Machine-learning estimates, not calculations

According to ML-predicted HSE06, an iron–phosphorus defect pair (Fe_Sn–P_O) in α-SnO (P4/nmm, #129) has a binding energy (positive if they attract) (Fe_Sn(+1) + P_O(-1) → Fe_Sn–P_O(0)) of 0.6 eV. According to ML-HSE06, a lithium–vacancy defect pair (Li_Al–V_Al) in zincblende AlAs (F-43m, #216) has a binding energy (positive if they attract) (Fermi level at mid-gap) of 0.08 eV.